TiN(001) coating on Ta-ended Ta2AlC(0001) (211 MAX structure)
functional: ML-r²SCAN+rVV10
remark: this method failed a lab check
W_sep: 2.99 J m⁻²

Li4Zn3S5 (I-4m2, tetragonal), (213) face
functional: ML-r²SCAN
ionization energy: 5.64 eV